Calculated results with some random noise added

{"formula": "monoclinic HfO2", "sg": "P21/c", "case": "Sn_Hf-F_i complex", "xc": "approximate HSE06", "remark": "Sn_Hf–F_i can rearrange into a lower defect; the host may rearrange around F_i(0); F_i can rearrange into a lower defect", "binding energy of the neutral pair [eV]": 0.13}
{"formula": "4H-SiC", "sg": "P63mc", "case": "C atom at an interstitial site beside a Ti atom occupying a Si site", "xc": "approximate HSE06", "E_B (neutral) [eV]": 1.52}